{"compound": "O6Sc3Sr2", "space_group": "C2/m, monoclinic", "method": "ML-r2SCAN meta-GGA", "interband ε2 (1.25 eV)": 0.6}
{"compound": "SiMgPd2B2", "space_group": "I-4", "method": "ML-r2SCAN meta-GGA", "interband ε2 (1.25 eV)": 22}
{"compound": "Pd3Pt3TaV", "space_group": "Pmn21, orthorhombic", "method": "ML-r2SCAN meta-GGA", "interband ε2 (1.25 eV)": 39}
{"compound": "DyPd2In", "space_group": "Fm-3m", "method": "ML-r2SCAN meta-GGA", "interband ε2 (1.25 eV)": 16}
{"compound": "Bi2OVY", "space_group": "P4/mmm, tetragonal", "method": "ML-r2SCAN+rVV10", "interband ε2 (1.25 eV)": 16}
{"compound": "Ba2InNi7P3", "space_group": "I-4m2, tetragonal", "method": "ML-r2SCAN meta-GGA", "interband ε2 (1.25 eV)": 21}
{"compound": "CaIr3P2", "space_group": "C2/m, monoclinic", "method": "ML-r2SCAN meta-GGA", "interband ε2 (1.25 eV)": 22}
{"compound": "HfReTi", "space_group": "Imma, orthorhombic", "method": "ML-r2SCAN meta-GGA", "interband ε2 (1.25 eV)": 30}
{"compound": "Ge3Ni2Zn", "space_group": "P-4m2, tetragonal", "method": "ML-r2SCAN meta-GGA", "interband ε2 (1.25 eV)": 17}
{"compound": "AsCHfSc", "space_group": "P63mc, hexagonal", "method": "ML-r2SCAN meta-GGA", "interband ε2 (1.25 eV)": 15}
{"compound": "PPdRu", "space_group": "Pmn21, orthorhombic", "method": "ML-r2SCAN meta-GGA", "interband ε2 (1.25 eV)": 26}
{"compound": "PtSb3Sr4", "space_group": "P4/mmm, tetragonal", "method": "ML-r2SCAN meta-GGA", "interband ε2 (1.25 eV)": 7}
{"compound": "Ga3In8Zn2", "space_group": "Cmmm, orthorhombic", "method": "ML-r2SCAN meta-GGA", "interband ε2 (1.25 eV)": 56}
{"compound": "Ge16Hf15Ru", "space_group": "R3, rhombohedral", "method": "ML-r2SCAN meta-GGA", "interband ε2 (1.25 eV)": 31}
{"compound": "La2SiZn", "space_group": "Cmcm, orthorhombic", "method": "ML-r2SCAN+rVV10", "interband ε2 (1.25 eV)": 24}
{"compound": "Ga2Sm", "space_group": "P6/mmm, hexagonal", "method": "ML-r2SCAN meta-GGA", "interband ε2 (1.25 eV)": 13}
{"compound": "AlMgPt2Sr", "space_group": "I-4m2, tetragonal", "method": "ML-r2SCAN meta-GGA", "interband ε2 (1.25 eV)": 22}
{"compound": "TiCr5Mo4", "space_group": "P4/mmm", "method": "ML-r2SCAN meta-GGA", "interband ε2 (1.25 eV)": 39}
{"compound": "Rh2Te", "space_group": "C2/m, monoclinic", "method": "ML-r2SCAN meta-GGA", "interband ε2 (1.25 eV)": 33}
{"compound": "Bi2InSb12Tm4Y2", "space_group": "P-4m2, tetragonal", "method": "ML-r2SCAN+rVV10", "interband ε2 (1.25 eV)": 20}
{"compound": "CaYZnIn", "space_group": "F-43m", "method": "ML-r2SCAN meta-GGA", "interband ε2 (1.25 eV)": 15}
{"compound": "Ge2Ni2Y", "space_group": "I4/mmm, tetragonal", "method": "ML-r2SCAN meta-GGA", "interband ε2 (1.25 eV)": 13}
{"compound": "Au2Pd3Rh3Sc10Sr2", "space_group": "P4/mmm, tetragonal", "method": "ML-r2SCAN meta-GGA", "interband ε2 (1.25 eV)": 22}
{"compound": "ordered Hf0.5Ti0.5AsSe", "space_group": "C2/m, monoclinic", "method": "ML-r2SCAN meta-GGA", "interband ε2 (1.25 eV)": 15}
{"compound": "LaPt5Zn", "space_group": "I-4m2, tetragonal", "method": "ML-r2SCAN meta-GGA", "interband ε2 (1.25 eV)": 34}
{"compound": "Hf6Al17NiPt7Au2", "space_group": "Fm-3m", "method": "ML-r2SCAN meta-GGA", "interband ε2 (1.25 eV)": 21}
{"compound": "Y3Mg3Sn6Sb2Pd12Pt3", "space_group": "Pm", "method": "ML-r2SCAN meta-GGA", "interband ε2 (1.25 eV)": 25}
{"compound": "SrNi5Rh7", "space_group": "Imm2", "method": "ML-r2SCAN meta-GGA", "interband ε2 (1.25 eV)": 49}
{"compound": "W3As4", "space_group": "C2/m", "method": "ML-r2SCAN meta-GGA", "interband ε2 (1.25 eV)": 21}
{"compound": "Nb5Y", "space_group": "P4/mmm, tetragonal", "method": "ML-r2SCAN meta-GGA", "interband ε2 (1.25 eV)": 39}
{"compound": "Ac2CeOY", "space_group": "R3m, rhombohedral", "method": "ML-r2SCAN+rVV10", "interband ε2 (1.25 eV)": 34}
{"compound": "In4La3Y4", "space_group": "P3m1, trigonal", "method": "ML-r2SCAN meta-GGA", "interband ε2 (1.25 eV)": 31}